About these data: all values are estimated by a machine-learned model of the named method and are neither calculated nor measured. Some random noise has been added.

System: the Ni3Ge/Si(001) interface with a substitutional N atom (remark: an idealized interface); functional: surrogate r2SCAN; interface segregation energy: about -2.2 eV.
Here the segregation energy (best interface site versus semiconductor bulk, negative values favour pile-up) for La5Si3 on SiGe(001) with one Sn atom in place of a host Si atom at the interface (remark: an idealized interface) is given by surrogate r2SCAN as -0.7 eV.
We consider Mg on a host lattice site at the plane of contact between TiPt3 (relaxed from COD 1539263) and Si(110) (remark: an idealized interface), for which the surrogate r2SCAN interface segregation energy is -3.2 eV.
Result for substitutional Mg sitting between the amorphous TiO2 film and the Ge(001) surface (remark: an idealized interface; a learned potential made the glass), surrogate r2SCAN level, best-site segregation energy: -2.7 eV.
With surrogate r2SCAN, the interface segregation energy (referenced to the dopant inside the semiconductor, negative if the best interface site attracts it) for ZrGe on Ge(111) with a single S interstitial at the interface (remark: an idealized interface) is -1.0 eV.
For the segregation energy (energy change on moving the dopant from inside the semiconductor to its most stable interface site) of substitutional Se where amorphous Ga2O3 meets Si(001) (remark: an idealized interface; a learned potential made the glass), surrogate r2SCAN yields about -1.30 eV.
For one Zn atom in place of a host Si atom at the interface that Si(111) forms with NbAu2 (remark: an idealized interface), the dopant segregation energy (best interface site relative to the semiconductor interior, negative if the interface is preferred) expected from surrogate r2SCAN is -1.89 eV.
